ML estimates for materials that may not exist (not first-principles results).

Within ML-r²SCAN+rVV10, an orthorhombic Ta₃S₂ (010)/tetragonal NdSF (001) stack (remark: this method failed a lab check) is found to have an interfacial work of separation of 0.33 J/m2.
a cubic TiRe (111)/cubic HfMo₂ (100) stack was studied in ML-r²SCAN+rVV10 (remark: this method failed a lab check), where its interfacial work of separation equals 5.89 J/m2.
Within ML-r²SCAN+rVV10, P-62m Yb3Si5(10-10) on Fm-3m Cu(100), fit 2 (remark: this method failed a lab check) is found to have an interfacial work of separation of 2.72 J/m2.
Within ML-r²SCAN+rVV10, a cubic SiGe (110)/orthorhombic Cu₂SnTe₃ (010) stack (remark: this method failed a lab check) is found to have an interfacial work of separation of 1.26 J/m2.
Within ML-r²SCAN+rVV10, a cubic NaBr (100)/cubic BaF₂ (110) stack (remark: this method failed a lab check) is found to have an interfacial work of separation of 0.37 J/m2.
Within ML-r²SCAN+rVV10, a cubic BP (110)/cubic OsSi (100) stack (remark: this method failed a lab check) is found to have an interfacial work of separation of 2.70 J/m2.
Within ML-r²SCAN+rVV10, a TiSi₂ (010) (Fddd)/rhombohedral InSe (0001) stack (remark: this method failed a lab check) is found to have an interfacial work of separation of 0.46 J/m2.
a cubic HoN (100)/tetragonal Zr₃GeO₈ (001) stack was studied in ML-r²SCAN+rVV10 (remark: this method failed a lab check), where its interfacial work of separation equals 1.60 J/m2.
Within ML-r²SCAN+rVV10, an orthorhombic Pb₃O₄ (110)/orthorhombic ZrGe (001) stack (remark: this method failed a lab check) is found to have an interfacial work of separation of 1.87 J/m2.
an orthorhombic AuSn₄ (001)/cubic HoHg (100) stack was studied in ML-r²SCAN+rVV10 (remark: this method failed a lab check), where its interfacial work of separation equals 2.63 J/m2.
an orthorhombic BaSi₂O₅ (100)/tetragonal MgGeP₂ (110) stack was studied in ML-r²SCAN+rVV10 (remark: this method failed a lab check), where its interfacial work of separation equals 0.40 J/m2.
Within ML-r²SCAN+rVV10, a tetragonal Ti₅Si₄ (001)/hexagonal Cr₂AlC (0001) stack (remark: this method failed a lab check) is found to have an interfacial work of separation of 4.56 J/m2.
Within ML-r²SCAN+rVV10, a monoclinic Pt₃Si (110)/monoclinic ScTaO₄ (111̄) stack (remark: this method failed a lab check) is found to have an interfacial work of separation of 1.26 J/m2.
Within ML-r²SCAN+rVV10, a trigonal CaMg₂As₂ (0001)/hexagonal BaAl₂O₄ (0001) stack (remark: this method failed a lab check) is found to have an interfacial work of separation of 1.68 J/m2.
a trigonal Ag₂BaS₂ (101̄1)/tetragonal Ba₂ZnN₂ (110) stack, fit 2 was studied in ML-r²SCAN+rVV10 (remark: this method failed a lab check), where its interfacial work of separation equals 0.86 J/m2.
P63/mmc WSe2(0001) on R-3m NiCl2(0001) was studied in ML-r²SCAN+rVV10 (remark: this method failed a lab check), where its interfacial work of separation equals 0.26 J/m2.